ML-DFT-r2SCAN predicts that Ca3 Ga8 Mg1 (R3m, rhombohedral) has a width of the photon-energy range with hyperbolic dispersion of 0.000 eV.

ML-DFT-r2SCAN gives Ag1 Pd2 Zn2 (C2/m, monoclinic) a reflectance at 633 nm of 67.7 %.